Machine-learning estimates, not calculations

crystal, functional, remark, work of separation [J/m^2]
tetragonal Ni3P(110) on a cubic SrTiO3(100) substrate, estimated r²SCAN+rVV10, this method failed a lab check: work of separation, 1.29
trigonal HfTe2(0001) on a cubic SiGe(110) substrate, estimated r²SCAN+rVV10, this method failed a lab check: work of separation, 0.32
tetragonal CoGa3(111) on a cubic FeNi3(111) substrate, estimated r²SCAN+rVV10, -, 3.25
P63/mmc Nb2GaC(0001) on I-42m Cu2ZnGeSe4(101), estimated r²SCAN+rVV10, this method failed a lab check: work of separation, 3.33
trigonal SrSb2O6(10-11) on a loellingite FeAs2(010) substrate, estimated r²SCAN+rVV10, -, 0.99
cubic TiRu(110) on a cubic SrZrO3(100) substrate, estimated r²SCAN+rVV10, this method failed a lab check: work of separation, 2.29
P63/mmc Ru(10-10) on Pm-3m Ti3AlN(100), estimated r²SCAN+rVV10, -, 4.76
rock-salt ErAs(100) on a hexagonal NbSi2(0001) substrate, estimated r²SCAN+rVV10, -, 1.89
D022 NbGa3(001) on a tetragonal BaTe2(101) substrate, estimated r²SCAN+rVV10, this method failed a lab check: work of separation, 1.32
rhombohedral LaCuO2(11-20) on a hexagonal SrAgP(10-12) substrate, estimated r²SCAN+rVV10, -, 0.94
orthorhombic SrSn(010) on a trigonal HfTe2(0001) substrate, estimated r²SCAN+rVV10, -, 0.82
tetragonal V3B2(100) on a monoclinic AlGa3N4(010) [wurtzite (11-20)] substrate, estimated r²SCAN+rVV10, this method failed a lab check: work of separation, 3.13